BaGa2SiSe6 [C2/c] | ML-DFT-r2SCAN (remark: without LO-TO splitting) | maximum zone-center phonon frequency (no LO-TO splitting) 442 cm⁻¹
film of Si0.7Hf0.3O1.71N0.19 on InGaP2 | ML-r²SCAN with hybrid band edges (remark: a learned potential made the glass; this method failed a lab check) | conduction band discontinuity (barrier for electrons) 3.13 eV
NaBe2AsH2 [P2_1/m] | ML-DFT-r2SCAN | heat of formation -0.36 eV/atom
Ac3O4Br [C2/c] | ML-DFT-r2SCAN (remark: without LO-TO splitting) | maximum zone-center phonon frequency (no LO-TO splitting) 502 cm⁻¹
amorphous SiO2/HfO2 with an oxide layer of 50% Mg and 50% Eu | ML-DFT-r2SCAN (remark: a learned potential made the glass; this method failed a lab check; the HfO2 is largely crystalline) | Vth change -0.382 V
PbFe2O5 [Cmcm] | ML-r²SCANh (remark: without LO-TO splitting) | maximum zone-center phonon frequency (no LO-TO splitting) 702 cm⁻¹
Zr3Ti3GeSi2(30-31) surface [P-62m] | ML-DFT-r2SCAN | γ_surf 2.13 J m⁻²
Zn8Cd7SrO16(120) surface [C2/m] | ML-DFT-r2SCAN | valence band maximum below the vacuum level 4.81 eV
In0.25Ga0.75As0.1875Sb0.8125–AlAs1−xPx (x = 0.625) heterointerface on a (110) GaAs substrate | ML-HSE06+SOC (remark: this method failed a lab check) | ΔEv (In0.25Ga0.75As0.1875Sb0.8125 relative to AlAs0.375P0.625) 1.88 eV
CaY2GaO [P4/mmm] | ML-DFT-r2SCAN | plasma frequency ωp 3.21 eV
Im-3m Fe(100) on P-3m1 Sm2O2S(01-11) | ML-r²SCAN+rVV10 (remark: this method failed a lab check) | work of separation 1.34 J m⁻²
MgHg2Cd2Te5 [Cm], (310) surface | ML-r²SCAN+rVV10 | valence band maximum below the vacuum level 5.48 eV
Fm-3m RbCl(110) on P4mm BaTiO3(100) | ML-r²SCAN+rVV10 with HSE06 band edges | ΔEv (RbCl relative to BaTiO3) -0.34 eV
Ni15PdGe4(001) surface [P4/mmm] | ML-RPBE | ΔE_N (RPBE) -0.42 eV
Co2GaGe [Fm-3m], (110) surface | ML-DFT-r2SCAN | electron work function 4.76 eV
BeSiN2(010) deposited on Te2O5(001) | ML-r²SCAN+rVV10 (remark: this method failed a lab check) | work of separation 1.95 J m⁻²
Ba2HTeO3·H2O [P2_1/c], H vacancy (V_H) | ML-DFT-HSE06 (remark: further charges may be stable) | (+/0) level relative to the valence band maximum 0.68 eV
Zn3Cu2Si2Sn4Pt5 [P-3] | ML-DFT-PBEsol | intrinsic resistivity at 300 K 18.8 micro-ohm cm
InxAl1−xP (x = 0.875)–In0.5Ga0.5As0.875P0.125 heterointerface on a (001) GaP substrate | ML-HSE06+SOC (remark: this method failed a lab check) | ΔEv (In0.875Al0.125P relative to In0.5Ga0.5As0.875P0.125) -0.54 eV
amorphous Mg55Si35La10 oxide | an ML model of a learned potential | density 3.29 g/cm³
CoSi12Bi4Au3 [P-1], (-121) surface | ML-DFT-r2SCAN | electron work function 4.44 eV
β-(AlxGa1−x)2O3 (x = 0.375)–β-Al0.75In0.5Ga0.75O3 heterointerface on a (010) β-AlIn0.25Ga0.75O3 substrate | an ML model of a dielectric-dependent hybrid+SOC (remark: this method failed a lab check) | ΔEv (β-Al0.75Ga1.25O3 relative to β-Al0.75In0.5Ga0.75O3) -0.04 eV
RbTaNb2O8 [Cmc2_1] | ML-DFT-HSE06 | ε∞ 4.01
NdVO4 [P6222] | ML-DFT-r2SCAN | static dielectric constant κ 10.5
AlN(0001)/Y2Au interface | ML-r²SCAN with HSE06 band edges (remark: this method failed a lab check) | φBn 2.54 eV
Sn(CO3)2 [I-42d] | ML-DFT-r2SCAN | predicted electronic band gap 3.83 eV
InxGa1−xAs (x = 0.4375)–InAs1−xPx (x = 0.3125) heterointerface on a (001) GaSb substrate | ML-HSE06+SOC (remark: this method failed a lab check) | ΔEv (In0.4375Ga0.5625As relative to InAs0.6875P0.3125) 0.25 eV
RbPd2O3(100) surface [P2_1/c] | ML-DFT-r2SCAN | valence band maximum below the vacuum level 1.78 eV
Cu2Ca3 [Cmce] | ML-DFT-r2SCAN | predicted electronic band gap 0.00 eV
La6As5F [C2/m] | ML-DFT-r2SCAN | bulk modulus B 70 GPa
C13H15N3O3 [P2] | ML-DFT-r2SCAN | CBM effective mass 7.7 mₑ
amorphous As29Si21Te50 | ML-r²SCAN+rVV10 (remark: a learned potential made the glass) | density 4.68 g/cm³